# Machine-learning estimates for materials that may not exist

crystal & symmetry & case & method & remark & result \\
\hline
HgNa$_2$Se$_4$Sn (100) & I$\bar{4}$2m, #121 & - & ML-DFT (r2SCAN) & - & ionization potential (IP) 6.09 eV \\
B$_2$O$_7$Si$_2$ & P2$_1$/c, #14 & - & ML-DFT (r2SCAN) & - & ε$_{elec}$ from r2SCAN 2.80 \\
amorphous Al34As33Sc20La13 oxide & - & - & ML-hybrid DFT (HSE06) & a learned potential made the glass & predicted bandgap energy with band tails included 5.14 eV \\
Mg6Si3RuRh2 & I4mm & - & ML-DFT (r2SCAN) & - & ΔE$_f$ -0.43 eV per atom \\
GaSb/Al0.625Ga0.375As0.5Sb0.5 on InP(001) & - & - & ML-HSE06 with spin–orbit coupling & this method failed a lab check & valence band offset of GaSb with respect to Al$_{0.625}$Ga$_{0.375}$As$_{0.5}$Sb$_{0.5}$ 0.77 eV \\
Al$_5$Ir$_6$Zn (100) & Cmmm, #65 & - & ML-DFT (r2SCAN) & - & vacuum work function 5.06 eV \\
diboron trioxide (B$_2$O$_3$) & Cmc2$_1$, #36 & - & ML-hybrid DFT (HSE06) & - & ΔE$_f$ -2.48 eV per atom \\
La$_2$SiZr$_2$ (201) & P4/mbm, #127 & - & ML-DFT (r2SCAN) & - & vacuum work function 3.10 eV \\
Cr$_3$Ir$_{12}$Mn (102) & P4/mmm, #123 & - & ML-DFT (r2SCAN) & - & vacuum work function 4.89 eV \\
KNa$_2$S$_4$Sb & I$\bar{4}$2m, #121 & - & ML-hybrid DFT (HSE06) & - & predicted band gap E$_g$ 3.29 eV \\
Ta$_2$N(0001)/YCuO$_2$(10$\bar{1}$0) & - & - & ML-r2SCAN+rVV10 with HSE06 band edges & this method failed a lab check & n-type barrier height 1.77 eV \\
C30H44S4 & P-1 & - & ML-hybrid DFT (HSE06) & - & predicted band gap E$_g$ 3.51 eV \\
glassy Ge$_{48}$As$_4$Sb$_{19}$Te$_{29}$ (at.%) & - & - & ML-r2SCAN+D3 & a learned potential made the glass & predicted band gap excluding tail states 1.01 eV \\
h-BN monolayer supported on Tl(10$\bar{1}$0) & - & - & ML-r2SCAN+rVV10 & - & energy per unit area to separate the interface into unrelaxed slabs 0.26 J m⁻² \\
K3Ag3Sb2 & R-3m & K on Ag's site & ML-r2SCAN+rVV10 with HSE06 band edges & further charges may be stable & (+/0) charge transition level above the VBM 0.18 eV \\
amorphous Mg57Ge43 oxynitride with 32% N & - & - & ML-hybrid DFT (HSE06) & a learned potential made the glass & predicted bandgap energy with band tails included 3.55 eV \\
film of Ta(110) on Na$_2$O(110) & - & - & ML-r2SCAN+rVV10 with HSE06 band edges & - & n-type barrier height -0.07 eV \\
amorphous In52Sn27Ga21 oxide & - & - & ML-r2SCAN+rVV10 & a learned potential made the glass & Young's modulus E 115 GPa \\
MgTi$_6$W$_2$ & R$\bar{3}$m, #166 & - & ML-DFT (r2SCAN) & - & bulk modulus B$_0$ 127 GPa \\
InP$_2$RbSe$_7$ & C2, #5 & - & ML-r2SCAN+rVV10 & - & electron effective mass m* 0.72 m₀ \\
yttrium orthoarsenate (YAsO$_4$) & P2$_1$/c, #14 & - & ML-r2SCAN+rVV10 & - & electron effective mass m* 0.53 m₀ \\
P63/mmc Zn(0001) on P21/c HfO2(10-1) & - & - & ML-r2SCAN+rVV10 with HSE06 band edges & this method failed a lab check & n-type barrier height 1.89 eV \\
Cu$_3$Se$_3$Y & R$\bar{3}$, #148 & - & ML-DFT (r2SCAN) & - & ε$_{inf}$ 9.9 \\
AgBa$_3$F$_7$ & Cmcm, #63 & - & ML-DFT (r2SCAN) & - & predicted band gap E$_g$ 3.25 eV \\